ML estimates for known or invented materials (not simulated directly).

At the ML-DFT (r2SCAN) level, Li5Al6Cr4Rh5 in P4mm, #99 shows an unscreened plasma frequency of 2.3 eV.